At the ML-r2SCAN+rVV10 level, MgPd4S5 [P-6m2] shows an estimated band gap of 0.00 eV.
According to ML-DFT-r2SCAN, FrZn₄P₃ [P4/mmm] has a bulk modulus of 42.0 GPa.
According to ML-DFT-HSE06, Sr₂YAlTe₅(11-20) [R3m] (from the bulk band edges) has an ionization energy of 4.94 eV.
At the ML-r2SCAN+rVV10 level, K₂LiMgBr₅ [Cmc2₁] shows a hole mass of 3.3 m_e.
According to ML-DFT-r2SCAN, NiMgV₄O₁₂(100) [C2] has an adsorption energy of N by r2SCAN of 2.34 eV.
According to ML-DFT-r2SCAN, NaY₂OH₅ [I-4m2] has a shear modulus of 46.9 GPa.
According to ML-DFT-r2SCAN, a pair of Ir_Co and Co_Ir antisite defects in Ti₆Co₅Ir [Immm] (charge: 0) has an energy to exchange two nearby atoms of 0.01 eV.
At the ML-r2SCAN+rVV10 level, CrCuP₂S₆ in bilayer form (remark: this method failed a lab check) shows a work of separation of 0.268 J/m².
According to ML-r2SCAN+rVV10 with HSE06 band edges, a Cu(111)/baddeleyite-structured ZrO₂(−111) stack has an electron barrier of 1.55 eV.
According to ML-r2SCAN+rVV10 with HSE06 band edges, a tetragonal TaP(101)/rock-salt MgO(100) stack (remark: this method failed a lab check) has an electron barrier of 3.44 eV.
At the ML-DFT-r2SCAN level, U(TeCl₃)F [P2₁/m] shows a mean electron mass of 13.0 m_e.
At the ML-r2SCAN+rVV10 level, N₁₉H₁₅FO₂ [P-1] shows a mean electron mass of 19.2 m_e.